Approximate values: calculated results with some random noise added.

Note on Sm2O2Se(01-11) (P-3m1) on top of MgSiN2(100) (Pna21) (remark: 4f levels left out): valence offset (film less substrate) with approximate r2SCAN+rVV10 with HSE06 band edges is 1.13 eV.
Checked the approximate r2SCAN+rVV10 with HSE06 band edges valence offset (film less substrate) for R-3m RbSmSe2(0001) on R-3m Bi2Te3(0001) (remark: 4f levels left out) and got about 0.83 eV.
Approximate r2SCAN+rVV10 with HSE06 band edges | CaF2(111) (Fm-3m) on top of ScCl3(0001) (R-3) | valence offset (film less substrate) | about -0.65 eV
With approximate r2SCAN+rVV10 with HSE06 band edges, the valence offset (film less substrate) for Sb2Te3(0001) (R-3m) on top of AlP(110) (F-43m) is 0.52 eV.
For SrN2O6(110) (Pa-3) on top of Si3N4(10-10) (P31c), the valence offset (film less substrate) at the approximate r2SCAN+rVV10 with HSE06 band edges level of theory is -2.46 eV.
Approximate r2SCAN+rVV10 with HSE06 band edges predicts the valence offset (film less substrate) for PbI2(0001) (P63mc) [4H polytype] on top of LaNbO4(22-1) (C2/c) to be about 1.14 eV.
The valence offset (film less substrate) obtained with approximate r2SCAN+rVV10 with HSE06 band edges for PbTe(110) (Fm-3m) on top of Ca3AsN(100) (Pnma) is about -0.59 eV.
In the case of SrCN2(01-12) (R-3m) on top of YScO3(100) (Pnma), the valence offset (film less substrate) from approximate r2SCAN+rVV10 with HSE06 band edges is about 1.78 eV.
At the approximate r2SCAN+rVV10 with HSE06 band edges level, the valence offset (film less substrate) for CaMnO3(010) (Pnma) on top of Ca3VN3(100) (Cmcm) is -1.96 eV.
Note that the approximate r2SCAN+rVV10 with HSE06 band edges valence offset (film less substrate) for SiO2(100) (I-42d) on top of TiNiSn(110) (F-43m) is -4.4 eV.
The approximate r2SCAN+rVV10 with HSE06 band edges number for the valence offset (film less substrate) of C(110) (Fd-3m) on top of NbO2(100) (I41/a) is 0.57 eV.
As for Pm-3m SrZrO3(110) on P213 ZrOS(110), the valence offset (film less substrate) with approximate r2SCAN+rVV10 with HSE06 band edges comes out at about -1.5 eV.
Based on approximate r2SCAN+rVV10 with HSE06 band edges, the valence offset (film less substrate) for I4/mmm Ca4P2O(101) on R-3 Te4O9(0001) is estimated at 2.3 eV.
At the approximate r2SCAN+rVV10 with HSE06 band edges level, the valence offset (film less substrate) for Ba3As14(010) (P21/c) on top of PtS(101) (P42/mmc) is about -0.3 eV.
For Ba2CaWO6(112) (I4/m) on top of BaTiO3(11-20) (R3m), approximate r2SCAN+rVV10 with HSE06 band edges gives the valence offset (film less substrate) as about -0.33 eV.
[approximate r2SCAN+rVV10 with HSE06 band edges] The valence offset (film less substrate) for CsS(011) (Immm) on top of Ge(110) (Fd-3m) is about -1.10 eV.
The approximate r2SCAN+rVV10 with HSE06 band edges prediction for the valence offset (film less substrate) of Ca2V2O7(100) (P-1) on top of HgCdO2(11-1) (C2/m) is about -1.36 eV.
For the valence offset (film less substrate) of InSe(0001) (R3m) on top of GdVO4(100) (I41/amd) (remark: 4f levels left out), approximate r2SCAN+rVV10 with HSE06 band edges yields about 2.66 eV.
